Calculated results with some random noise added

| Compound | Case | Functional | Remark | Result |
|---|---|---|---|---|
| α-Al2O3 | complex of Ca replacing an Al atom and a V_Al vacancy | approximate HSE06 | Ca_Al–v_Al(0) can rearrange into a lower defect; Ca_Al–v_Al can rearrange into a lower defect; v_Al can rearrange into a lower defect | binding energy in the neutral charge state 1.44 eV |
| monoclinic HfO2 | Si on Hf's site next to Sr on Hf's site | approximate HSE06 | the host may rearrange around Si_Hf–Sr_Hf(0) | E(0/-2) − E_VBM 1.67 eV |